Estimated by a model fitted to DFT

ML-HSE06 predicts that substitutional S on the Si site with interstitial Fe as its nearest neighbour in diamond cubic Si has an equilibrium binding energy at the valence band's top of -0.22 eV.

estimated HSE06 gives oxygen at a strontium site beside a lithium atom occupying a strontium site in tetragonal SrTiO3 (remark: shallow levels aren't counted) a -3/-5 charge-state transition energy above the VBM of 3.3 eV.

estimated HSE06 gives Ba on Al's site next to a vacancy of O in alpha-Al2O3 a fixed-charge binding energy for Ba_Al(-1) + v_O(+2) → Ba_Al–v_O(+1) of 3.8 eV.

estimated HSE06 gives a complex of substitutional P on the In sublattice and a Fe_i interstitial in zinc-blende InP (remark: shallow levels aren't counted) a charge transition level (+2/+1) below the conduction band minimum of 0.66 eV.

ML-HSE06 gives the N-on-C substitution with Be substituting for C as its nearest neighbour in 4H-SiC (P63mc) (remark: shallow levels aren't counted) a transition level below conduction band (0/-1) of 2.04 eV.

estimated HSE06 gives the La_Ga-Zn_Ga complex in zinc-blende GaAs (remark: shallow levels aren't counted) a (0/-1) level measured from the valence band maximum of 0.1 eV.

ML-HSE06 gives the complex formed by vanadium at an interstitial site and a substitutional gallium impurity at the zirconium site in monoclinic ZrO$_{2}$ a pair binding energy (neutral defects, positive if bound) of 4.22 eV.

surrogate HSE06 predicts that the O vacancy and substitutional As on the O site side by side in m-HfO2 has a pair binding energy for a Fermi level at mid-gap of 1.92 eV.

ML-estimated HSE06 gives a La_Ga substitution beside Be at a Ga site in beta-Ga2O3 (C2/m) a binding energy (positive if they attract) (Be_Ga(0) + La_Ga(0) → Be_Ga–La_Ga(0)) of 0.61 eV.

ML-estimated HSE06 gives substitutional Ba on the Si sublattice next to P on the N site in β-Si3N4 a binding energy (positive if they attract) (Ba_Si(0) + P_N(0) → Ba_Si–P_N(0)) of 2.5 eV.

surrogate HSE06 predicts that the Fe_Zr-O_i pair in Hf0.5Zr0.5O2 in hafnia's polar orthorhombic form, with Hf and Zr in alternate (001) planes has a binding energy (positive if they attract) (Fe_Zr(+1) + O_i(0) → Fe_Zr–O_i(+1)) of 0.63 eV.

ML-estimated r2SCAN gives diffusing C interstitials [-2] in MgO (rock-salt) a kinetic barrier to long-range diffusion of 2.24 eV.

ML-estimated HSE06 predicts that the first-neighbour pair formed by Na at an interstitial site and Hf substituting for Y in bixbyite Y2O3 (remark: shallow levels aren't counted) has a transition level above valence band (+2/+1) of 4.89 eV.

ML-r2SCAN gives the 0 state of Se(i) in α-quartz SiO2 a migration enthalpy of 0.67 eV.

ML-estimated HSE06 gives Ni on the Zn sublattice immediately neighbouring a single Al atom replacing Zn in zinc-blende ZnTe a pair binding energy for a Fermi level at the valence band's top of 0.07 eV.

ML-estimated HSE06 predicts that Te on the Ge site beside Sn in place of one Ge atom in diamond-cubic Ge has a binding energy of the neutral pair of 0.06 eV.

ML-HSE06 gives a Li_i interstitial beside a P_O substitution in Si2N2O (Cmc21) (remark: shallow levels aren't counted) a transition level above valence band (+2/+1) of 0.27 eV.

estimated HSE06 predicts that an interstitial Ga atom and substitutional Cl on the N site side by side in hexagonal GaN (remark: shallow levels aren't counted) has a (+5/+3) level measured from the valence band maximum of 1.35 eV.

ML-estimated HSE06 gives Sn substituting for In and Ga substituting for O side by side in bixbyite In2O3 (remark: shallow levels aren't counted) a +1/0 thermodynamic level (from VBM) of 1.81 eV.

ML-predicted HSE06 predicts that interstitial Li with Sn occupying one Zn site as its nearest neighbour in wurtzite ZnO (remark: shallow levels aren't counted) has a (+3/+1) level measured from the valence band maximum of 1.92 eV.

ML-HSE06 predicts that As replacing a N atom paired with a Te_N substitution in wurtzite AlN (remark: shallow levels aren't counted) has a thermodynamic charge transition level (+3/+2) from the valence band of 0.66 eV.

ML-r2SCAN predicts that diffusing Pd interstitials, q = 0 in zinc-blende AlAs has a migration barrier of 0.43 eV.

ML-predicted HSE06 predicts that a complex of Ag in place of one Ti atom and a Ca atom occupying a Ti site in rutile TiO2 has a binding energy (positive if they attract) (Ag_Ti(0) + Ca_Ti(0) → Ag_Ti–Ca_Ti(0)) of 0.57 eV.